Estimated by a model fitted to DFT

crystal	functional	work of separation [J/m²]
InTe (100) on an Al (100) substrate	ML-r2SCAN+rVV10	0.9
WTe2 (001) on a ThGe (100) substrate	ML-r2SCAN+rVV10	0.76